Hf0.7Lu0.3O1.85 deposited on GaN was studied in ML-r²SCAN with hybrid band edges (remark: a learned potential made the glass; this method failed a lab check), where its ΔEc (Hf0.7Lu0.3O1.85 relative to GaN) equals 1.81 eV.
Within ML-r2SCAN, a Hf3Ge2/InAlP2(001) Schottky contact is found to have an interfacial energy of 0.19 J/m2.
BaCa2Ge3As2P2 (P2_1) was studied in ML-r2SCAN, where its predicted electronic band gap equals 0.77 eV.
Within ML-r2SCAN, a pair of Ni_Si and Si_Ni antisite defects in Rb2Ni2Si (C2/c) (charge: 0) is found to have an antisite pair formation energy (nearby sites) of 1.86 eV.
Within ML-r²SCAN with HSE06's shift, amorphous La96Ba4 oxide (remark: a learned potential made the glass; this method failed a lab check) is found to have a predicted Tauc gap energy ET of 4.80 eV.
The (001) surface of ZrTiSi (Pnma) was studied in ML-r2SCAN, where its WF equals 3.81 eV.
V_Si migration in ZrSi (Cmcm) (path: the easiest) was studied in ML-r²SCAN on a learned potential's paths, where its diffusion barrier equals 0.77 eV.
amorphous Ge34Te23Se28S15 was studied in ML-r²SCAN with HSE06's shift (remark: a learned potential made the glass; this method failed a lab check), where its predicted Tauc gap energy ET equals 1.00 eV.
Within ML-r²SCAN+rVV10, a rhombohedral Ga2O3(10-11)/hexagonal CdS(0001)A junction (remark: this method failed a lab check) is found to have a W_sep of 1.04 J/m2.
Cu3Au(111) on a Ta2O5(100) substrate was studied in ML-r²SCAN+rVV10 with HSE06 band edges, where its barrier height ΦBn equals 0.61 eV.
rhombohedral MoS2(0001) on top of monoclinic YTaO4(001), fit 2 was studied in ML-r²SCAN+rVV10 with HSE06 band edges, where its valence band step from YTaO4 to MoS2 equals 2.93 eV.
A S_Br center in Cu2TcBr6 (R-3) was studied in an ML model of the study of a defect (r²SCAN+rVV10, against HSE06's band edges, with one trapped carrier's self-interaction removed) (remark: further charges may be stable), where its defect formation energy for a midgap Fermi level, minimized over the allowed atomic chemical potentials equals 1.00 eV.
Within ML-r²SCAN+U, MgMnCl4 (Cm) is found to have a hole effective mass mh* of 3.7 m0.
Within ML-r2SCAN, Ca2Hf19Rh3N15 (C2) is found to have a plasma energy ħω_p of 2.47 eV.
Within ML-r²SCAN+rVV10 with HSE06 band edges, tetragonal MgF2(110) on top of cubic ZnAl2O4(110) is found to have a valence band step from ZnAl2O4 to MgF2 of -3.01 eV.
Within ML-r²SCAN+rVV10, an orthorhombic YAlO3(001)/trigonal GeO2(10-10) junction (remark: this method failed a lab check) is found to have a W_sep of 2.71 J/m2.